Estimates, from a fitted model

For each compound: ML-estimated hardness [gigapascals]; ML-estimated melting temperature [K]; ML-estimated volume per atom [Å³]; ML-estimated Young's modulus [GPa]; ML-estimated bulk modulus [GPa]
RuTi₃C₂ [P6₃/mmc, No. 194] | 9.5 2400 11.96 290 218
Cd0.85Ga0.15 | 0.86 500 21.3 47 51
PdLaSe | 2.92 1700 22.9 80 82
Cd₄NaB₂P₅ | 3.75 1100 20.4 65 53
MnZnCoFe | 3.97 1400 12.24 170 145
TeBr₄ | 0.59 450 35.4 15 10.4
PtIn₂O₅ | 8.5 1800 11.81 190 198
Pt₀.₉₇Au₀.₀₃ | 0.85 1900 15.13 170 287
K2CuSn | 1.07 820 33.6 21 16.1
LiIn2SiAgS6 [Cc] | 2.55 1200 22.4 45 38.6
PtWGa | 7.0 1700 15.03 230 238
CoAg₃F₆ | 1.61 790 13.60 34 60
Ca₄Si₃S₁₀ | 2.93 1300 22.8 57 46.0
Ti₀.₄₃In₀.₅₇N | 13.2 1700 12.30 230 172
Ag₃TaTe₂S₂ | 1.73 1000 28.2 29 23.0
Al₂Ba₇Ge₄Se₁₈ | 2.75 1300 29.1 46 35.4
Ti₁.₀₈P₀.₀₄₅Nb₀.₈₅₅Cr₄.₀₂ [Fd-3m, No. 227] | 9.2 1900 13.83 220 206
ScNi3B0.88C0.12 | 9.9 1600 11.30 220 178
Al₂Be₃Ge₆O₁₈ | 11.4 1800 12.03 170 154
SnCuTa | 4.37 1400 17.22 160 128
NdMnGe3 [P63/mmc] | 4.25 1300 18.76 120 82
AgIn | 0.97 670 20.2 52 68
Y3Cr5O12 | 16.2 2500 11.22 240 193
FeCoPdCr | 1.93 1500 12.84 190 158